Within ML-r2SCAN on a learned potential's paths, magnesium vacancy (V_Mg) diffusion in cubic Mg3Zn2 in P4132, #213 (path: the easiest) is found to have an activation barrier for hopping of 0.4 eV. Within ML-r2SCANh, monoclinic LiBe2GeNO in P21, #4 (remark: without LO-TO splitting) is found to have a top zone-centre optical mode of 990 cm^-1. the 1T-TaS2–ML TiS3 interface was studied in ML-r2SCAN+rVV10, where its rigid work of separation equals 0.3 J m⁻². amorphous Ti59Y31Zn10 oxide was studied in ML-r2SCAN with HSE06's shift (remark: a learned potential made the glass; this method failed a lab check), where its predicted Tauc band gap equals 4.3 eV. tetragonal ThSi2 in I41/amd, #141 was studied in ML-r2SCAN, where its compression modulus equals 109 GPa. Within ML-r2SCAN+rVV10 with HSE06 band edges, a CuZn(110)/rutile-structured TiO2(100) stack is found to have a barrier height Φ_Bn of 0.3 eV. Within an ML model of a learned potential, amorphous Se17Sb31Si7Te35S10 is found to have a mass density (ρ) of 5.0 g/cm³. a largely disordered Be3V/ZrO2 gate stack, interfacial oxygen 4.5 nm⁻² was studied in ML-r2SCAN (remark: a learned potential made the glass), where its unrelaxed work of adhesion equals 3.4 J m⁻². Within ML-r2SCAN+rVV10, trigonal Sr4Li20Bi10Pb6S5 in P-3m1, #164 is found to have a valence-band hole effective mass of 0.25 m0. a-Se0.65As0.35 was studied in ML-HSE06 (remark: a learned potential made the glass), where its predicted E_gap (excl. tail states) equals 2.2 eV. Within ML-r2SCAN+rVV10, quasi-harmonic to first order, orthorhombic BaCuCrSe3 in Cmcm, #63 is found to have a direction-averaged linear expansion coefficient α_L(300 K) computed with the r2SCAN functional of 15 10⁻⁶/K. Within ML-r2SCAN, Mn3TiN3 in Pmmm is found to have a compression modulus of 154 GPa. a (0001)-oriented hexagonal Rb3InO3 surface in P63/m, #176 was studied in ML-r2SCAN, where its E_vac − E_VBM equals 3.7 eV. a (100)-oriented monoclinic SrPdGe3 surface in P2/m, #10 was studied in ML-r2SCAN+rVV10, where its workfunction equals 4.0 eV. Within ML-r2SCAN, a (11-23)-oriented hexagonal Re3MnC surface in P63mc, #186 is found to have a workfunction of 4.7 eV. the junction between GaSb and In0.6875Al0.3125As0.1875Sb0.8125, strained to GaSb (001) was studied in ML-HSE06+SOC (remark: this method failed a lab check), where its valence band lineup (GaSb measured from In0.6875Al0.3125As0.1875Sb0.8125) equals 0.1 eV.